Estimates from a network trained on simulations for materials that may not exist (not calculations):

Within ML-r²SCAN with HSE06's shift, silicon boron calcium oxide glass (Si$_{0.54}$B$_{0.29}$Ca$_{0.17}$O$_{1.685}$) (remark: a learned potential made the glass; this method failed a lab check) is found to have a predicted Tauc gap of 7.08 eV.

Within ML-r²SCAN with HSE06's shift, As-Si-Se-Ba glass (26 at.% Si, 25 at.% Se and 18 at.% Ba, balance As) (remark: a learned potential made the glass; this method failed a lab check) is found to have a predicted Tauc gap of 1.78 eV.

Within ML-r²SCAN with HSE06's shift, Se-Si-Te-Ge glass (10 at.% Si, 8 at.% Te and 6 at.% Ge, balance Se) (remark: a learned potential made the glass; this method failed a lab check) is found to have a predicted Tauc gap of 1.44 eV.

Within ML-r²SCAN with HSE06's shift, tantalum titanium niobium oxide glass (Ta$_{0.63}$Ti$_{0.33}$Nb$_{0.04}$O$_{2.335}$) (remark: a learned potential made the glass; this method failed a lab check) is found to have a predicted Tauc gap of 4.31 eV.

Sn-La-Zn-O glass (cation ratio Sn:La:Zn = 81:12:7) was studied in ML-r²SCAN with HSE06's shift (remark: a learned potential made the glass; this method failed a lab check), where its predicted Tauc gap equals 2.57 eV.

Within ML-r²SCAN with HSE06's shift, Se-Zr-Te glass (8 at.% Zr and 5 at.% Te, balance Se) (remark: a learned potential made the glass; this method failed a lab check) is found to have a predicted Tauc gap of 1.28 eV.

titanium niobium oxide glass (Ti$_{0.54}$Nb$_{0.46}$O$_{2.23}$) was studied in ML-r²SCAN with HSE06's shift (remark: a learned potential made the glass; this method failed a lab check), where its predicted Tauc gap equals 4.06 eV.

Within ML-r²SCAN with HSE06's shift, tantalum tellurium oxide glass (Ta$_{0.63}$Te$_{0.37}$O$_{2.315}$) (remark: a learned potential made the glass; this method failed a lab check) is found to have a predicted Tauc gap of 4.09 eV.

Within ML-r²SCAN with HSE06's shift, Sc$_{23.6}$Ge$_{17.3}$Ti$_{1.3}$O$_{29}$N$_{29}$ glass (remark: a learned potential made the glass; this method failed a lab check) is found to have a predicted Tauc gap of 3.50 eV.

silicon barium boron lanthanum oxide glass (Si$_{0.32}$Ba$_{0.32}$B$_{0.25}$La$_{0.11}$O$_{1.5}$) was studied in ML-r²SCAN with HSE06's shift (remark: a learned potential made the glass; this method failed a lab check), where its predicted Tauc gap equals 6.17 eV.

Te-In-Se-Al glass (24 at.% In, 24 at.% Se and 12 at.% Al, balance Te) was studied in ML-r²SCAN with HSE06's shift (remark: a learned potential made the glass; this method failed a lab check), where its predicted Tauc gap equals 1.09 eV.

Si$_{26.4}$Al$_{8.7}$Zr$_{6.2}$O$_{20}$N$_{38.8}$ glass was studied in ML-r²SCAN with HSE06's shift (remark: a learned potential made the glass; this method failed a lab check), where its predicted Tauc gap equals 3.67 eV.

Within ML-r²SCAN with HSE06's shift, Te-Se-As glass (26 at.% Se and 17 at.% As, balance Te) (remark: a learned potential made the glass; this method failed a lab check) is found to have a predicted Tauc gap of 0.71 eV.

Ta$_{12}$Hf$_{10.9}$Y$_{7.9}$Al$_{6.8}$O$_{39.3}$N$_{23.1}$ glass was studied in ML-r²SCAN with HSE06's shift (remark: a learned potential made the glass; this method failed a lab check), where its predicted Tauc gap equals 3.54 eV.

amorphous Ni39Al37Sr24 oxide was studied in ML-r²SCAN with HSE06's shift (remark: a learned potential made the glass; this method failed a lab check), where its predicted Tauc gap equals 4.27 eV.

Si$_{32.2}$Al$_{6.8}$Ca$_{1.2}$O$_{27.5}$N$_{32.3}$ glass was studied in ML-r²SCAN with HSE06's shift (remark: a learned potential made the glass; this method failed a lab check), where its predicted Tauc gap equals 5.12 eV.